Output of a DFT surrogate for known or invented materials (not calculations).

| Formula | Method | Remark | Schottky barrier to the conduction band [eV] |
|---|---|---|---|
| 6H-SiC(0001) with an AuCu3 overlayer | ML-r2SCAN with HSE06 band edges | this method failed a lab check | 1.37 |